CuZn(110)/PtTe2 monolayer by ML-r2SCAN+rVV10 => unrelaxed work of separation 1.0 J/m²
Mg(0001)/BiOI monolayer by ML-r2SCAN+rVV10 => unrelaxed work of separation 0.3 J/m²
monolayer SnO on Au(110) by ML-r2SCAN+rVV10 => unrelaxed work of separation 1.2 J/m²
Co(0001)/antimonene monolayer by ML-r2SCAN+rVV10 => unrelaxed work of separation 1.5 J/m²
Cu(110)/ZrSe2 monolayer by ML-r2SCAN+rVV10 => unrelaxed work of separation 1.1 J/m²
monolayer SnS on Ca2N by ML-r2SCAN+rVV10 => unrelaxed work of separation 2.3 J/m²
monolayer SnS2 on graphite by ML-r2SCAN+rVV10 => unrelaxed work of separation 0.3 J/m²
Ru(11-20)/HfS2 monolayer by ML-r2SCAN+rVV10 => unrelaxed work of separation 2.8 J/m²
ZrSiTe/BiOI monolayer by ML-r2SCAN+rVV10 => unrelaxed work of separation 0.2 J/m²
Bi(01-12)/h-BN monolayer by ML-r2SCAN+rVV10 => unrelaxed work of separation 0.3 J/m²
Os(0001)/PtSe2 monolayer by ML-r2SCAN+rVV10 => unrelaxed work of separation 1.8 J/m²
Cu(110)/PtS2 monolayer by ML-r2SCAN+rVV10 => unrelaxed work of separation 1.4 J/m²